These calculated values have been blurred a little, so none is exact

compound & space group & case & method & remark & result \\
\hline
cubic CeO2 & - & scandium on the cerium site next to a missing oxygen atom & approximate HSE06 & - & binding energy (Fermi level at mid-gap) 0.84 eV \\
diamond cubic Si & Fd-3m & In substituting for Si next to Sb in place of one Si atom & approximate HSE06 & - & binding energy (positive if they attract) (Fermi level at mid-gap) 0.4 eV \\
beta-Si3N4 & - & H at an interstitial site next to substitutional Mg on the Si site & approximate HSE06 & - & energy released by the reaction Mg_Si(-2) + H_i(-1) → Mg_Si–H_i(-3) -0.86 eV \\
beta-Ga2O3 & C2/m & Mg_Ga-Ga_i pair & approximate HSE06 & - & energy gain upon Mg_Ga(-1) + Ga_i(+3) → Mg_Ga–Ga_i(+2) 1.74 eV \\
germanium & - & complex of boron replacing a germanium atom and an O_i interstitial & approximate HSE06 & - & neutral binding energy 1.48 eV \\
wurtzite AlN & - & C_N-Li_Al complex & approximate HSE06 & C_N–Li_Al can rearrange into a lower defect & binding energy (positive if they attract) (C_N(-1) + Li_Al(-2) → C_N–Li_Al(-3)) -1.51 eV \\
4H-SiC & - & O substituting for C beside Mg substituting for Si & approximate HSE06 & - & binding energy (positive if they attract) (Mg_Si(-2) + O_C(+2) → Mg_Si–O_C(0)) 3.56 eV \\
HfZrO4 & Pc & Y substituting for Hf directly beside N occupying one O site, an ordered alloy & approximate HSE06 & - & neutral-state association energy 1.28 eV \\
rutile TiO2 & - & niobium atom occupying a titanium site beside aluminum replacing a titanium atom & approximate HSE06 & sensitive to the host's soft mode & binding energy (positive if they attract) (Al_Ti(+1) + Nb_Ti(+1) → Al_Ti–Nb_Ti(+2)) 0.39 eV \\
wurtzite GaN & P63mc & Fe on Ga's site next to interstitial N & approximate HSE06 & - & binding energy (positive if they attract) (Fe_Ga(0) + N_i(0) → Fe_Ga–N_i(0)) 1.26 eV \\
rhombohedral perovskite LaAlO3 & - & 1NN complex of a vacancy left by a missing Al atom with substitutional N on the O site & approximate HSE06 & the host may rearrange around N_O–v_Al(+4); the host may rearrange around v_Al(+1) & binding energy (positive if they attract) (N_O(+3) + v_Al(+1) → N_O–v_Al(+4)) 6.81 eV \\
monoclinic ZrO2 & - & empty O lattice site adjacent to Nb occupying one Zr site & approximate HSE06 & - & binding energy, neutral complex from neutral partners 0.98 eV \\
monoclinic HfO2 & - & complex of Sc occupying one Hf site and a single Ti atom replacing Hf at nearest-neighbour separation & approximate HSE06 & the host may rearrange around Sc_Hf(+1) & binding energy (positive if they attract) (Sc_Hf(+1) + Ti_Hf(+1) → Sc_Hf–Ti_Hf(+2)) -0.13 eV \\
zinc-blende GaP & - & Te occupying one P site immediately neighbouring Te at a site normally held by P & approximate HSE06 & the host may rearrange around Te_P–Te_P(0) & binding energy (positive if they attract) (Te_P(+1) + Te_P(+1) + 2 e⁻ → Te_P–Te_P(0)) 0.54 eV \\
zinc-blende GaAs & - & silicon in place of one arsenic atom beside indium replacing a gallium atom & approximate HSE06 & - & complex binding energy for total charge -1 -0.19 eV \\
bixbyite In2O3 & - & Zn replacing an In atom beside Ti substituting for In & approximate HSE06 & - & binding energy (positive if they attract) (between neutral defects) 2.22 eV \\
InGaZnO4 & P2/m & substitutional Al on the Zn site with the H interstitial as its nearest neighbour, an ordered alloy & approximate HSE06 & - & binding energy (positive if they attract) (Al_Zn(+1) + H_i(+1) → Al_Zn–H_i(+2)) -0.12 eV \\
hexagonal La2O3 & - & O_i interstitial beside Si on the La site & approximate HSE06 & - & complex binding energy, Si_La(+1) + O_i(-2) → Si_La–O_i(-1) 1.08 eV \\
diamond & - & Ge occupying one C site as a nearest neighbour of Al substituting for C & approximate HSE06 & - & binding energy of the neutral pair -1.07 eV \\
rock-salt MgO & - & V_O defect in the first coordination shell of a vacancy on the O sublattice & approximate HSE06 & - & pair binding energy (v_O(0) + v_O(+1) → v_O–v_O(+1)) 0.37 eV \\
alpha-quartz SiO2 & P3221 & one Mg atom in place of a host Si atom in the first coordination shell of a vacancy left by a missing O atom & approximate HSE06 & the host may rearrange around Mg_Si(0) & binding energy of the neutral pair 5.25 eV \\
bulk hexagonal BN & - & Al_B-V_N complex & approximate HSE06 & Al_B–v_N(-1) has rearranged away from the named sites & complex binding energy, Al_B(0) + v_N(-1) → Al_B–v_N(-1) 3.85 eV \\
cubic BAs & - & nearest-neighbor pair of a hydrogen interstitial and silicon replacing an arsenic atom & approximate HSE06 & - & complex binding energy with E_F at the valence band's top 1.59 eV \\
alpha-Al2O3 & R-3c & single La atom replacing Al adjacent to substitutional Mg on the Al site & approximate HSE06 & - & binding energy of the -1 complex 0.19 eV \\
rutile SnO2 & - & nearest-neighbor pair of a vacancy on the O site and Ta on the Sn site & approximate HSE06 & - & equilibrium binding energy at the valence band's top -0.69 eV \\
HfSiO4 & I41/amd & complex of one Si atom in place of a host Hf atom and B occupying one Si site at nearest-neighbour separation & approximate HSE06 & - & neutral binding energy 1.85 eV \\
zinc-blende InP & - & C in place of one P atom paired with S substituting for P & approximate HSE06 & - & binding energy for E_F pinned at mid-gap 0.15 eV \\